Values estimated by a neural network:

A K dopant on a Ba site (K_Ba) in orthorhombic Ba3TiAs4 (Pnma) was studied in ML-r2SCAN+rVV10 with HSE06 band edges (remark: further charges may be stable), where its (0/1-) level relative to the valence band maximum equals 0.06 eV.

triclinic Zr4VGe9Pt2W2 (P1) was studied in ML-DFT (r2SCAN), where its estimated Eg equals 0.00 eV.

A N dopant on a Te site (N_Te) in hexagonal NaBa3SiTe4I3 (P6_3) was studied in an ML model of the study of a defect (r2SCAN, against HSE06's band edges) (remark: further charges may be stable), where its formation energy of the defect with the Fermi level at mid-gap, under growth conditions that favour it equals 3.36 eV.

Within ML-r2SCAN+U, monoclinic Cu2NiSiO5 (C2/m) (T/K = 300) is found to have a lattice thermal conductivity without isotope scattering of 5.4 W/m·K.

Nd2MnTiO6 (P21/c) was studied in ML-DFT (r2SCAN), where its εs equals 29.4.

Within ML-r2SCAN+rVV10, SrSnV2O7 (Pc) is found to have an estimated Eg of 1.74 eV.

triclinic La2Fe3RuGe4 (P1) was studied in ML-DFT (r2SCAN), where its B0 equals 99 GPa.

Within ML-DFT (r2SCAN), crystalline Mo3TiN4 on amorphous SiO2 (remark: a learned potential made the glass; this method failed a lab check) is found to have a Φm,eff of 3.70 eV.